Approximate values from a learned model:

Within ML-r2SCAN+rVV10, a (116)-oriented surface of tetragonal aluminum indium gallium phosphide Al$_3$In$_4$Ga$_2$P$_9$ (space group I-4m2) (from the bulk band edges) is found to have an ionization potential of 5.5 eV. Within ML-r2SCAN, amorphous Co–Ni–B alloy (64 at.% Co, 22 at.% Ni and 14 at.% B) (remark: a learned potential made the glass) is found to have a formation energy of 0.1 eV/atom. Within ML-r2SCAN with HSE06 band edges, a film of ErS on CdSe (0001) (remark: this method failed a lab check; 4f levels left out) is found to have an electron barrier of -0.4 eV. a-Si$_{0.527}$N$_{0.473}$:H (9 at.% H, 2.401 g/cc) was studied in ML-r2SCAN+rVV10 (remark: a learned potential made the glass), where its formation energy equals -0.7 eV/atom. Rb8CuIn11 (space group R-3c) was studied in ML-r2SCANh, where its estimated band gap equals 1.0 eV. orthorhombic strontium zinc oxide SrZnO (space group Pbcm) was studied in ML-r2SCAN, where its shear modulus equals 31 GPa. a film of cubic LaRh$_2$ (110) on rhombohedral AlF$_3$ (01-12) was studied in ML-r2SCAN+rVV10 (remark: this method failed a lab check), where its work of separation equals 0.9 J/m². La2HfTe3 (space group C2/c) was studied in ML-r2SCAN, where its plasma frequency equals 2.4 eV.